Crystal; Symmetry; Functional; Estimated smallest direct gap [eV]
BaGaClO6; #1; ML-r²SCAN; 4.43